# Output of a DFT surrogate for real and hypothetical materials (not first-principles results)

Q: What does ML-DFT (r2SCAN) give for HfTaAs2S2 (Imm2)?
A: The plasma frequency is 3.24 eV.

Task: estimate the ML-DFT (r2SCAN) result for LaZr2Nb2Bi6 (Pm).
Answer: plasma energy in r2SCAN 2.43 eV

Q: What does ML-DFT (r2SCAN) give for InNi4Mn3 (I4/mmm, #139)?
A: The plasma frequency is 5.60 eV.

Q: What does ML-DFT (r2SCAN) give for SmCo6B3As6O3 (P-3m1)?
A: The plasma frequency is 2.30 eV.

Task: estimate the ML-DFT (r2SCAN) result for Sr3CaAl16Cu4 (P4mm, #99).
Answer: plasma frequency 4.25 eV

Task: estimate the ML-DFT (r2SCAN) result for GaRuZn2 (F-43m, #216).
Answer: plasma frequency 6.38 eV

Q: What does ML-DFT (r2SCAN) give for LaNi2Ge5 (Immm, #71)?
A: The plasma frequency is 4.37 eV.

Q: What does ML-DFT (r2SCAN) give for Sc8RuBi2 (Immm)?
A: The plasma frequency is 1.87 eV.

Task: estimate the ML-DFT (r2SCAN) result for ordered Zr3.5Ti3.5Bi (P-6m2, #187).
Answer: plasma frequency 1.74 eV

Q: What does ML-DFT (r2SCAN) give for Ca2FeNi3P4 (P-4m2)?
A: The plasma frequency is 2.49 eV.

Q: What does ML-r2SCAN+rVV10 give for IrWTe4 (Pmn2_1, #31)?
A: The plasma frequency is 1.68 eV.

Q: What does ML-DFT (r2SCAN) give for Zr9Sn2C10S6N3 (Pm)?
A: The plasma frequency is 2.55 eV.

Q: What does ML-r2SCAN+rVV10 give for BaSc2P2 (P-3m1, #164)?
A: The plasma frequency is 2.46 eV.

Task: estimate the ML-DFT (r2SCAN) result for Sr3Ag5 (Cmcm, #63).
Answer: plasma frequency 3.43 eV

Task: estimate the ML-DFT (r2SCAN) result for Zr6CuNi2Sb2S2 (Cm, #8).
Answer: plasma frequency 2.25 eV

Q: What does ML-DFT (r2SCAN) give for K2La7Ti24Se42 (P2/c, #13)?
A: The plasma frequency is 0.84 eV.

Task: estimate the ML-DFT (r2SCAN) result for Y2Co2Ge2C (I4/mmm, #139).
Answer: plasma frequency 2.77 eV

Q: What does ML-DFT (r2SCAN) give for Y2HfZr6P11 (R-3m, #166)?
A: The plasma frequency is 2.99 eV.

Q: What does ML-DFT (r2SCAN) give for LaMgCu2Ag2 (P-3m1, #164)?
A: The plasma frequency is 4.92 eV.

Task: estimate the ML-DFT (r2SCAN) result for Y2Ni3CuGa4 (P-4m2, #115).
Answer: plasma frequency 4.94 eV

Q: What does ML-DFT (r2SCAN) give for YHf6Sc3O5 (P-3m1, #164)?
A: The plasma frequency is 2.60 eV.

Task: estimate the ML-r2SCAN+rVV10 result for Ba2Au2SnSi (P4mm).
Answer: plasma frequency 3.40 eV

Q: What does ML-DFT (r2SCAN) give for Mg3YCo8P8 (P4/mmm, #123)?
A: The plasma frequency is 3.30 eV.

Q: What does ML-DFT (r2SCAN) give for SrCu3Ga (Imma, #74)?
A: The plasma frequency is 3.85 eV.

Q: What does ML-DFT (r2SCAN) give for Zr4Al4Zn21Ga3 (I4/mmm, #139)?
A: The plasma frequency is 3.67 eV.

Q: What does ML-DFT (r2SCAN) give for MnFe9Co3Pt2Rh2 (Pn-3m, #224)?
A: The plasma frequency is 4.90 eV.

Q: What does ML-DFT (r2SCAN) give for CaPt (P63/mmc)?
A: The plasma frequency is 4.20 eV.

Q: What does ML-DFT (r2SCAN) give for La3AlZn2Ni5Pt2 (P4mm, #99)?
A: The plasma frequency is 3.48 eV.

Q: What does ML-r2SCAN+rVV10 give for Tb4Te3 (I-43d, #220)?
A: The plasma frequency is 1.95 eV.

Task: estimate the ML-DFT (r2SCAN) result for Zr2InN (Cmcm, #63).
Answer: plasma frequency 3.29 eV

Task: estimate the ML-DFT (r2SCAN) result for La2MnRh2 (Immm).
Answer: plasma frequency 2.93 eV

Task: estimate the ML-DFT (r2SCAN) result for Hf3Zn3Ni4Pt8 (Pban, #50).
Answer: plasma frequency 2.59 eV